A fitted model's guesses for known or invented materials (not first-principles results)

With ML-r2SCAN+rVV10, we obtain for the La₂Zr₂O₇(110)/ZrSiO₄(100) interface (remark: this method failed a lab check) a work of separation W_sep of 1.0 J/m².

With ML-r2SCAN+rVV10, we obtain for the SrTe(100)/AlF₃(101̄4) interface, coincidence cell 2 (remark: this method failed a lab check) a work of separation W_sep of 0.7 J/m².

Calculations on the CaSe(100)/YSe(100) interface with ML-r2SCAN+rVV10 (remark: this method failed a lab check) yield a work of separation W_sep of 0.8 J/m².

Calculations on the LiF(100)/CdCN₂(112̄0) interface with ML-r2SCAN+rVV10 (remark: this method failed a lab check) yield a work of separation W_sep of 0.4 J/m².

Calculations on the IrGe(011)/SrMnO₃(100) interface with ML-r2SCAN+rVV10 (remark: this method failed a lab check) yield a work of separation W_sep of 2.3 J/m².

Calculations on the CoSi₂(110)/tetragonal YSi₂(001) interface with ML-r2SCAN+rVV10 (remark: this method failed a lab check) yield a work of separation W_sep of 2.6 J/m².

Calculations on the Ir₂Si(001)/Er(0001) interface with ML-r2SCAN+rVV10 (remark: this method failed a lab check) yield a work of separation W_sep of 4.5 J/m².

With ML-r2SCAN+rVV10, we obtain for the Zr(0001)/KCl(100) interface (remark: this method failed a lab check) a work of separation W_sep of 0.5 J/m².